Surrogate-model predictions

| compound | symmetry | case | functional | result |
|---|---|---|---|---|
| monoclinic HfO2 | P21/c | nearest-neighbor pair of tin on the hafnium site and a beryllium atom occupying a hafnium site | estimated HSE06 | binding energy (positive if they attract) (between neutral defects) 0.37 eV |
| α-quartz SiO2 | - | single O atom replacing Si immediately neighbouring P substituting for Si | ML-HSE06 | binding energy associated with O_Si(-1) + P_Si(+1) → O_Si–P_Si(0) 1.83 eV |
| C | Fd-3m | interstitial N in the first coordination shell of a vacancy on the C sublattice | ML-predicted HSE06 | binding energy (positive if they attract) (Fermi level at the conduction band's bottom) 4.31 eV |
| wurtzite GaN | - | Be_i-Ga_i complex | ML-HSE06 | neutral complex dissociation energy 0.7 eV |
| cuprite Cu2O | - | Be_Cu-Mg_Cu complex | ML-predicted HSE06 | binding energy, neutral complex from neutral partners 0.7 eV |
| 2H-MoS2 | P63/mmc | complex of a Cu_Mo substitution and a Li_i interstitial | ML-predicted HSE06 | charge-neutral pair binding energy 1.84 eV |
| HfSiO4 | I41/amd | In on Si's site next to interstitial vanadium (V, which isn't a vacancy) | estimated HSE06 | binding energy (neutral defects, energy cost of separating the pair) 5.15 eV |
| monoclinic Ga2O3 | - | Al on the Ga site paired with an extra, interstitial F atom | surrogate HSE06 | binding energy for Al_Ga(0) + F_i(0) → Al_Ga–F_i(0) 0.12 eV |
| diamond-cubic Ge | - | Te on the Ge sublattice immediately neighbouring the N interstitial | ML-HSE06 | binding energy (positive if they attract) (Te_Ge(+2) + N_i(-1) → Te_Ge–N_i(+1)) 1.09 eV |
| 4H-SiC | - | complex of potassium replacing a silicon atom and a N_C substitution | ML-HSE06 | energy released by the reaction K_Si(+1) + N_C(+1) → K_Si–N_C(+2) 0.85 eV |
| diamond cubic Si | Fd-3m | complex of a platinum atom occupying a silicon site and an extra, interstitial manganese atom | ML-HSE06 | binding energy of the neutral pair 1.57 eV |
| wurtzite AlN | - | single Y atom replacing Al next to a single Be interstitial | surrogate HSE06 | binding energy, neutral complex from neutral partners 0.46 eV |
| α-Al2O3 | - | complex of the Be-on-Al substitution and interstitial O at nearest-neighbour separation | ML-estimated HSE06 | defect-pair binding energy for Be_Al(0) + O_i(+1) → Be_Al–O_i(+1) 1.53 eV |
| β-Si3N4 | - | complex of an Al_Si substitution and Zr in place of one Si atom | ML-predicted HSE06 | pair binding energy for a Fermi level at the conduction band's bottom -0.94 eV |
| hexagonal La2O3 | - | first-neighbour pair formed by Ti occupying one La site and substitutional Sr on the La site | ML-HSE06 | complex binding energy with E_F at mid-gap 0.31 eV |
| Hf0.5Zr0.5O2 in hafnia's polar orthorhombic form, with Hf and Zr in alternate (001) planes | - | La_Zr substitution paired with P substituting for Zr | ML-HSE06 | pair binding energy at total charge -4 0.05 eV |